Y3S4 (space group I-43d, cubic) was studied in ML-r²SCAN+rVV10, where its mean linear thermal expansion at 300 K equals 18 ppm/K.
InSc (space group Pm-3m, cubic) was studied in ML-r²SCAN, quasi-harmonic to first order, where its mean linear thermal expansion at 300 K by r2SCAN equals 14 10⁻⁶/K.
Within ML-r²SCAN, quasi-harmonic to first order, Pt3Ni6Co4Nb18Ta3 (space group Cm, monoclinic) is found to have a mean linear thermal expansion at 300 K by r2SCAN of 7 10⁻⁶/K.
Within ML-r2SCAN, Sr2GaAl (space group Amm2) is found to have a mean linear thermal expansion at 300 K of 17 ppm/K.
Within ML-r²SCAN, quasi-harmonic to first order, Ba6PN (space group P3m1) is found to have a mean linear thermal expansion at 300 K by r2SCAN of 17 10⁻⁶/K.
W2ZrLa3O6 (space group R3m, rhombohedral) was studied in ML-r²SCAN, quasi-harmonic to first order, where its mean linear thermal expansion at 300 K by r2SCAN equals 7 10⁻⁶/K.
Si3GeAs2W2C (space group Cm) was studied in ML-r²SCAN, quasi-harmonic to first order, where its mean linear thermal expansion at 300 K by r2SCAN equals 6 10⁻⁶/K.
TlV3 (space group Pm-3n, cubic) was studied in ML-r2SCAN, where its mean linear thermal expansion at 300 K equals 11 ppm/K.
Within ML-r2SCAN, FeLu2SiP2O11 (space group I41/a, tetragonal) is found to have a mean linear thermal expansion at 300 K of 6 ppm/K.
Within ML-r²SCAN+U, LuPO3 (space group Pnma, orthorhombic) is found to have a mean linear thermal expansion at 300 K of 7 ppm/K.
IrTa3Ge2C (space group Fd-3m, cubic) was studied in ML-r²SCAN, quasi-harmonic to first order, where its mean linear thermal expansion at 300 K by r2SCAN equals 7 10⁻⁶/K.
Within ML-r²SCAN, quasi-harmonic to first order, Y7AsP5 (space group Cmcm, orthorhombic) is found to have a mean linear thermal expansion at 300 K by r2SCAN of 10 10⁻⁶/K.
Within ML-r2SCAN, IrCa4O6 (space group R-3c, rhombohedral) is found to have a mean linear thermal expansion at 300 K of 12 ppm/K.
Within ML-r2SCAN, Nd6SbO12 (space group R-3) is found to have a mean linear thermal expansion at 300 K of 9 ppm/K.
Cu16Ga3Mg2Y2Ba2 (space group P4mm, tetragonal) was studied in ML-r²SCAN, quasi-harmonic to first order, where its mean linear thermal expansion at 300 K by r2SCAN equals 17 10⁻⁶/K.
Within ML-r²SCAN, quasi-harmonic to first order, Ag2SeS4 (space group P1, triclinic) is found to have a mean linear thermal expansion at 300 K by r2SCAN of 20 10⁻⁶/K.
Cd2Ge3O8 (space group P4332, cubic) was studied in ML-r2SCAN, where its mean linear thermal expansion at 300 K equals 5 ppm/K.
Within ML-r²SCAN, quasi-harmonic to first order, NiPdC2 (space group Amm2, orthorhombic) is found to have a mean linear thermal expansion at 300 K by r2SCAN of 7 10⁻⁶/K.
Ba2SrWO6 (space group R-3) was studied in ML-r2SCAN, where its mean linear thermal expansion at 300 K equals 9 ppm/K.
LiTe7As7Se4 (space group P-3, trigonal) was studied in ML-r²SCAN+rVV10, quasi-harmonic to first order, where its mean linear thermal expansion at 300 K by r2SCAN equals 20 10⁻⁶/K.
Ge2ON2 (space group I4/mmm) was studied in ML-r2SCAN, where its mean linear thermal expansion at 300 K equals 3 ppm/K.
Within ML-r2SCAN, Fe3Ge (space group P63/mmc, hexagonal) is found to have a mean linear thermal expansion at 300 K of 14 ppm/K.
Within ML-r2SCAN, Ni9As2P4Pd6 (space group Fdd2) is found to have a mean linear thermal expansion at 300 K of 13 ppm/K.
CuGe3 (space group Cmcm, orthorhombic) was studied in ML-r2SCAN, where its mean linear thermal expansion at 300 K equals 15 ppm/K.
Zr5C4 (space group P-1, triclinic) was studied in ML-r2SCAN, where its mean linear thermal expansion at 300 K equals 5 ppm/K.
Within ML-r²SCAN, quasi-harmonic to first order, Na3SbO3 (space group I-43m, cubic) is found to have a mean linear thermal expansion at 300 K by r2SCAN of 19 10⁻⁶/K.
ScCo2B2 (space group Imm2) was studied in ML-r²SCAN, quasi-harmonic to first order, where its mean linear thermal expansion at 300 K by r2SCAN equals 8 10⁻⁶/K.
Au2CuTiTa4 (space group I4/mmm, tetragonal) was studied in ML-r2SCAN, where its mean linear thermal expansion at 300 K equals 8 ppm/K.
Within ML-r²SCAN, quasi-harmonic to first order, Hf3Sc3Al8SiIr (space group R-3, rhombohedral) is found to have a mean linear thermal expansion at 300 K by r2SCAN of 10 10⁻⁶/K.
CaNi (space group C2/m, monoclinic) was studied in ML-r²SCAN, quasi-harmonic to first order, where its mean linear thermal expansion at 300 K by r2SCAN equals 16 10⁻⁶/K.
SrAu4Zn2Al (space group R-3m) was studied in ML-r²SCAN, quasi-harmonic to first order, where its mean linear thermal expansion at 300 K by r2SCAN equals 18 10⁻⁶/K.
Within ML-r²SCAN, quasi-harmonic to first order, CeRb3F7 (space group Cm, monoclinic) is found to have a mean linear thermal expansion at 300 K by r2SCAN of 27 10⁻⁶/K.